Estimates, from a fitted model

# ML-estimated formation enthalpy [eV/atom]; ML-estimated Young's modulus [GPa]
CTeCl2, 0.04 13
Ga4CO4, -1.72 140
Rb3P (rubidium phosphide), -0.34 14
Ni0.1Zn1.9O, -1.06 100
Fe3ScS6, -0.93 75
Y2CdO4, -3.18 140
RhAsS, -0.73 230
GdMg2Cl7, -2.35 33
Sr4PdO6, -2.50 140
Ga0.99Bi0.01, -0.05 80
GdBiO3, -2.51 110
NbAl, -0.39 210
MnH2 (manganese dihydride) (I4/mmm), -0.11 110
YSr2H7, -0.62 80
NaLaCl4, -2.56 31
TaF2, -2.29 100